Neural-network predictions for real and hypothetical materials.

Calculations on MnAlVO4 (space group Imma) with ML-r²SCAN+U yield an elastic anisotropy (universal index) of 0.63. With ML-r2SCAN meta-GGA, we obtain for Ta2Al5 (space group P-1) a lowest volume plasmon energy E_p of 18.3 eV. With ML-r2SCAN meta-GGA, we obtain for Ca₂Pd₂Pt (space group C2/c) a stiffness coefficient c13 of 59 GPa. With ML-r2SCAN meta-GGA, we obtain for Ra2Tb2Cu2Ti2O11 (space group P4/mmm) a stiffness coefficient c66 of 113.7 GPa. Calculations on Zr3AtCl7 (space group P3m1) with ML-r²SCAN+rVV10 yield a density-of-states mass m_d* for holes of 7.5 m_0. With ML-HSE06 hybrid DFT, we obtain for NaBa₃PaO₆ (space group P222) a predicted min. direct gap of 5.03 eV. With ML-r2SCAN meta-GGA, we obtain for Sc2CuGa3 (space group Cm) an Im ε_inter at ħω = 2 eV of 17.9. Calculations on La2S3O3 (space group P63mc) with ML-r²SCAN with spin–orbit coupling yield a CB spin splitting of 0.0 meV. With ML-r²SCAN+rVV10, we obtain for Hg₃GeO₂F₆ (space group P3̄m1) a valence-band separation E_v1 − E_v2 of 0.013 eV. With ML-r2SCAN meta-GGA, we obtain for La₂Ga₄O₉ (space group P1̄) (at 300 K) a median speed of heat-carrying phonons of 2.51 km/s. With ML-r2SCAN meta-GGA, we obtain for Ta₄CuGaC₂ (space group P6̄m2) an Im ε_inter at ħω = 3 eV of 15.3. Calculations on Al3GeP2 (space group I-4m2) with ML-r2SCAN meta-GGA yield a stiffness coefficient c11 of 124 GPa.